{"formula": "monolayer PbI2 on Ta(110)", "xc": "ML-r2SCAN+rVV10 with HSE06 band edges", "remark": "this method failed a lab check", "electron barrier [eV]": 1.12}
{"formula": "PbAg2MnTa2O8", "sg": "C2/c", "xc": "ML-r2SCAN+U", "remark": "without LO-TO splitting", "highest zone-center phonon frequency [cm⁻¹]": 825}
{"formula": "Au2SnMoS6", "sg": "P1", "xc": "ML-HSE06", "electronic permittivity": 8.0}
{"formula": "non-crystalline lead-germanium-tellurium (7 at.% Pb, 33 at.% Ge and 60 at.% Te)", "xc": "ML-r2SCAN+rVV10", "remark": "a learned potential made the glass", "formation energy [eV/atom]": 0.03}
{"formula": "interface between ScSe and β-Ga2O3 (001)", "xc": "ML-r2SCAN with HSE06 band edges", "remark": "this method failed a lab check", "electron barrier [eV]": -0.06}
{"formula": "non-crystalline germanium-arsenic-tellurium (24 at.% Ge, 31 at.% As and 45 at.% Te)", "xc": "ML-r2SCAN+rVV10", "remark": "a learned potential made the glass", "density [g/cm³]": 5.23}
{"formula": "Mg3Mo7O24", "sg": "P21", "xc": "ML-r2SCAN+U", "remark": "without LO-TO splitting", "highest zone-center phonon frequency [cm⁻¹]": 1031}
{"formula": "Mg8Fe8Zn15(100) surface", "sg": "F-43m", "xc": "ML-r2SCAN", "surface energy [J/m²]": 1.28}
{"formula": "Tl2CaThSe4", "sg": "P2/m", "xc": "ML-r2SCAN+rVV10", "hole mass [m_e]": 0.40}
{"formula": "B2BiO2", "sg": "I4/mmm", "case": "O vacancy migration, path: the easiest", "xc": "ML-r2SCAN on a learned potential's paths", "migration barrier [eV]": 1.62}
{"formula": "Pd2Zn", "sg": "P2/m", "xc": "ML-r2SCAN", "predicted band gap [eV]": 0.00}
{"formula": "AlxGa1−xAs (x = 0.125)/Al0.25Ga0.75As0.875P0.125 interface grown on Al0.75Ga0.25As(110)", "xc": "ML-HSE06 + SOC", "remark": "this method failed a lab check", "electron barrier from the first layer into the second [eV]": 0.14}
{"formula": "Ni-doped Ta at 500 K", "xc": "ML-r2SCAN", "free energy of segregation to grain boundaries [eV]": -1.30}
{"formula": "LaMn2Ni3", "sg": "Cmmm", "xc": "ML-r2SCAN", "plasma frequency [eV]": 3.26}
{"formula": "1L WS2 contacted by Ir (110)", "xc": "ML-r2SCAN+rVV10 with HSE06 band edges", "remark": "this method failed a lab check", "electron barrier [eV]": 0.94}
{"formula": "Ba12Sr15Ca9CuPd2", "sg": "P4/nmm", "xc": "ML-r2SCAN", "formation energy [eV per atom]": -0.07}